(Al2O3)0.421(SnO2)0.413(In2O3)0.167 glass was studied in ML-r²SCAN+rVV10 (remark: a learned potential made the glass), where its E equals 139 GPa. Within ML-r²SCAN+rVV10, amorphous Ag31Te60Se9 (remark: a learned potential made the glass) is found to have an E of 31.9 GPa. (Sc2O3)0.436(Nb2O5)0.179(SiO2)0.291(Ta2O5)0.094 glass was studied in ML-r²SCAN+rVV10 (remark: a learned potential made the glass), where its E equals 105 GPa. Si67Te33 glass (at.%) was studied in ML-r²SCAN+rVV10 (remark: a learned potential made the glass), where its E equals 46.6 GPa. Sn43In17Ti10Se30 glass (at.%) was studied in ML-r²SCAN+rVV10 (remark: a learned potential made the glass), where its E equals 37.4 GPa. glassy Si-B-Zr-O (cation ratio Si:B:Zr = 57:25:18) was studied in ML-r²SCAN+rVV10 (remark: a learned potential made the glass), where its E equals 56 GPa. (Ta2O5)0.739(HfO2)0.174(SrO)0.087 glass was studied in ML-r²SCAN+rVV10 (remark: a learned potential made the glass), where its E equals 93 GPa. Within ML-r²SCAN+rVV10, Bi25Se75 glass (at.%) (remark: a learned potential made the glass) is found to have an E of 18.2 GPa. Within ML-r²SCAN+rVV10, amorphous Hf61Zr33La6 oxide (remark: a learned potential made the glass) is found to have an E of 140 GPa. Within ML-r²SCAN+rVV10, (In2O3)0.307(ZnO)0.418(SnO2)0.275 glass (remark: a learned potential made the glass) is found to have an E of 109 GPa. amorphous Hf40Si32Zr14Ba14 oxynitride with 29% N was studied in ML-r²SCAN+rVV10 (remark: a learned potential made the glass), where its E equals 109 GPa. Within ML-r²SCAN+rVV10, amorphous Ga7Se81Ge12 (remark: a learned potential made the glass) is found to have an E of 14.6 GPa. glassy B/Ca-doped SiO2 (16 cation % B and 8 cation % Ca) was studied in ML-r²SCAN+rVV10 (remark: a learned potential made the glass), where its E equals 57 GPa. Within ML-r²SCAN+rVV10, (B2O3)0.492(TeO2)0.286(Al2O3)0.095(SiO2)0.127 glass (remark: a learned potential made the glass) is found to have an E of 40.0 GPa. amorphous Y94P6 oxide was studied in ML-r²SCAN+rVV10 (remark: a learned potential made the glass), where its E equals 109 GPa. Within ML-r²SCAN+rVV10, Sn9Si25Te66 glass (at.%) (remark: a learned potential made the glass) is found to have an E of 18.2 GPa. Within ML-r²SCAN+rVV10, amorphous Sr oxide (remark: a learned potential made the glass) is found to have an E of 52.5 GPa. (In2O3)0.613(GeO2)0.21(SiO2)0.177 glass was studied in ML-r²SCAN+rVV10 (remark: a learned potential made the glass), where its E equals 99 GPa. (ZrO2)0.765(Y2O3)0.235 glass was studied in ML-r²SCAN+rVV10 (remark: a learned potential made the glass), where its E equals 131 GPa. Within ML-r²SCAN+rVV10, Ga41Ge20Sb22Te17 glass (at.%) (remark: a learned potential made the glass) is found to have an E of 54 GPa. Within ML-r²SCAN+rVV10, (SiO2)0.5(ZrO2)0.27(SrO)0.23 glass (remark: a learned potential made the glass) is found to have an E of 75 GPa. Within ML-r²SCAN+rVV10, Lu84N13O3 glass (at.%, 2.246 g/cm3) (remark: a learned potential made the glass) is found to have an E of 69 GPa. Within ML-r²SCAN+rVV10, (In2O3)0.351(TeO2)0.649 glass (remark: a learned potential made the glass) is found to have an E of 64 GPa. Si0.85Y0.15O1.424N0.334 glass was studied in ML-r²SCAN+rVV10 (remark: a learned potential made the glass), where its E equals 97 GPa.